| Formula | Symmetry | System | Method | Remark | Result |
|---|---|---|---|---|---|
| Bi2Te2S | R-3m | F on S's site, in the growth that favours it most | ML-r2SCAN+rVV10 with HSE06 band edges | further charges may be stable | ΔEf(q = 0) with the Fermi energy at the VBM 1.0 eV |
| Sc4MgIr3 | No. 123 | - | ML-r2SCAN | - | C11 198 GPa |